Machine-learning estimates, not calculations

compound & space group & case & theory & result \\
\hline
theta-aluminum(III) oxide & - & selenium-on-oxygen substitution next to a hafnium-on-aluminum substitution & surrogate HSE06 & pair binding energy (energy released on pairing) for neutral pair from neutral constituents 0.38 eV \\
monoclinic HfO2 & P21/c & Ag on Hf's site next to Nb on Hf's site & surrogate HSE06 & pair binding energy (energy released on pairing) for Ag_{Hf}′′ + Nb_{Hf}• -> (Ag_{Hf}-Nb_{Hf})′ 0.73 eV \\
4H-carborundum & - & scandium-on-carbon substitution next to an antimony-on-carbon substitution & ML-estimated HSE06 & pair binding energy (energy released on pairing) for Sb_{C}• + Sc_{C}× -> (Sb_{C}-Sc_{C})• 0.51 eV \\